- Au (110)/single-layer arsenene: ML-r²SCAN+rVV10 ideal work of separation (unrelaxed) 1.00 J m-2